Estimated by a model fitted to DFT

Compound  Functional  Remark  Work of separation [J/m²]
PrHg (110)/Co$_{2}$Si (100) junction  ML-predicted r2SCAN+rVV10  -  3.58
KMgF$_{3}$ (110)/Ag$_{2}$SO$_{4}$ (011) junction  ML-predicted r2SCAN+rVV10  -  0.89
BP (110)/Sr$_{2}$B$_{2}$O$_{5}$ (001) junction  ML-predicted r2SCAN+rVV10  -  0.45
Ho (0001)/ZrSi$_{2}$ (010) junction  ML-predicted r2SCAN+rVV10  -  3.62
I41md NbAs(001) on Pm-3m YbPd(110)  ML-predicted r2SCAN+rVV10  -  2.71
ZrSi (001)/rhombohedral InSe (0001) junction  ML-predicted r2SCAN+rVV10  this method failed a lab check: work of separation  0.79
Pd (100)/ScPdSb (100) junction  ML-predicted r2SCAN+rVV10  this method failed a lab check: work of separation  3.01
Ti$_{2}$GaC (0001)/Zr$_{2}$Si (101) junction  ML-predicted r2SCAN+rVV10  -  3.53
P63/mmc Mo2GaC(0001) on Im-3m Mo(110)  ML-predicted r2SCAN+rVV10  -  5.57
Li (110)/Bi$_{2}$Te$_{2}$Se (0001) junction  ML-predicted r2SCAN+rVV10  this method failed a lab check: work of separation  1.45
Ba$_{2}$PdF$_{6}$ (100)/IrAs$_{3}$ (100) junction  ML-predicted r2SCAN+rVV10  -  0.49
HfTe$_{2}$ (0001)/Cu (100) junction  ML-predicted r2SCAN+rVV10  -  1.07
NbIr (101)/WC (11$\bar{2}$0) junction  ML-predicted r2SCAN+rVV10  -  5.27
Nb$_{5}$N$_{6}$ (0001)/V$_{2}$GaC (0001) junction  ML-predicted r2SCAN+rVV10  -  2.41
PtS$_{2}$ (0001)/cubic GaN (110) junction  ML-predicted r2SCAN+rVV10  -  0.54
HfH$_{2}$ (101)/Y$_{3}$GaO$_{6}$ (110) junction  ML-predicted r2SCAN+rVV10  this method failed a lab check: work of separation  1.4